Estimates, from a fitted model

For each compound: ML-estimated band gap [electronvolts]; ML-estimated Debye temperature [kelvins]; ML-estimated static dielectric constant
HfCoO3 (hafnium cobalt oxide) = 3.08 450 17.8
Y2Ga2SiO8 = 5.73 530 12.7
Li0.83Zn0.17Ge1.8Ga0.2N3 = 3.61 620 9.3
AgZn2InSe4 (silver zinc indium selenide) = 1.42 220 9.8
Ca3CeCo3Sb2O14 = 2.04 470 16.3
Sr3Ge2Au2S8 = 2.59 220 12.7
P-1 K0.46Na0.54Nd3ZnO6 = 4.33 380 21.1
CaSn3CN6 = 2.40 360 15.7